ML estimates for known or invented materials

Compound, Symmetry, System, Functional, Remark, (0/-) acceptor level below the conduction band [eV]
Sr3Ga2As4, C2/c, interstitial Ga, ML-r2SCAN with HSE06 band edges, further charges may be stable, 0.31
BeAl2Se4, I-4, Se vacancy, ML-DFT-HSE06, further charges may be stable, 0.63
BaMg(CO3)Cl2, No. 176, O-on-Cl antisite defect, ML-r2SCAN with HSE06 band edges, further charges may be stable, 4.10
Rh2O3(II), -, N-on-O substitution, ML-DFT-HSE06, further charges may be stable, 1.39
Ag2GaScS4, No. 82, S-on-Ga antisite defect, ML-r2SCAN with HSE06 band edges, further charges may be stable, 1.76
Ba6SrZr(BO3)6, No. 148, Sc-on-Zr substitution, ML-DFT-HSE06, further charges may be stable, 4.86
Mg5P2Te2, P42/nmc, S on P's site, ML-r2SCAN+rVV10 with HSE06 band edges, further charges may be stable, 0.01
YB3O6, No. 72, Zr-on-Y substitution, ML-DFT-HSE06, further charges may be stable, 0.72
P2O5, No. 19, O monovacancy, ML-DFT-HSE06, further charges may be stable, 1.76
Ga3AlN4, No. 8, C-on-N substitution, ML-DFT-HSE06, further charges may be stable, 2.65
Tl2Pt5S6, No. 14, S monovacancy, ML-DFT-HSE06, further charges may be stable, 0.41
Mg2ZnTe3, No. 9, Zn-on-Te antisite defect, ML-r2SCAN+rVV10 with HSE06 band edges, further charges may be stable, 0.84
AgSnSbO5, No. 15, Au-on-Sb substitution, ML-DD-RSH-CAM, further charges may be stable, 1.37
BiV3O9, No. 20, interstitial O, ML-r2SCAN with HSE06 band edges, further charges may be stable, 1.57
Ac2Zr2O7, No. 227, Ac-on-Zr antisite defect, ML-r2SCAN with HSE06 band edges, further charges may be stable, 4.60
Ag2ZnSiTe4, No. 121, Dy-on-Ag substitution, ML-r2SCAN+rVV10 with HSE06 band edges, further charges may be stable; 4f levels left out, 0.01
Ag2ZnSnSeS3, No. 8, Al-on-Sn substitution, ML-r2SCAN+rVV10 with HSE06 band edges, further charges may be stable, 1.06
Bi3SbO7, No. 2, N-on-O substitution, ML-DFT-HSE06, further charges may be stable, 2.71
MgCdO2, No. 8, Ag-on-O substitution, ML-r2SCAN with HSE06 band edges, further charges may be stable, 0.01
BaCuScTe2Se, Cmcm, Sb on Te's site, ML-DFT-HSE06, further charges may be stable, 0.94
In7AlSb8, F-43m, Ge on Sb's site, ML-DFT-HSE06, further charges may be stable, 0.57
Li2O, No. 225, Cu-on-Li substitution, ML-r2SCAN with HSE06 band edges, further charges may be stable, 0.21
Sr2MgAs2, No. 36, Ge-on-As substitution, ML-r2SCAN+rVV10 with HSE06 band edges, further charges may be stable, 1.14
ZnGeAs2, I-42d, Se on As's site, ML-r2SCAN with HSE06 band edges, further charges may be stable, 0.01
chalcopyrite BeSnP2, -, Mg-on-Be substitution, ML-r2SCAN with HSE06 band edges, further charges may be stable, 0.01
MgAl2C2, No. 164, Fe-on-Mg substitution, ML-DFT-HSE06, further charges may be stable, 0.53
Si2ON2, Cmc21, N on O's site, ML-DD-RSH-CAM, further charges may be stable, 4.92
Mg2SnGeP4, No. 82, Sb-on-Sn substitution, ML-r2SCAN with HSE06 band edges, further charges may be stable, 0.28
In2SiSe, I-42d, Si on Se's site, ML-r2SCAN with HSE06 band edges, further charges may be stable, 0.76
Li3NbSe2S2, Cmm2, F on S's site, ML-r2SCAN+rVV10 with HSE06 band edges, further charges may be stable, 0.34
Ra2BaIrO6, No. 148, Ir-on-Ra antisite defect, ML-r2SCAN with HSE06 band edges, further charges may be stable, 0.37
Ba5Sr8F26, No. 148, interstitial F, ML-r2SCAN with HSE06 band edges, further charges may be stable, 6.35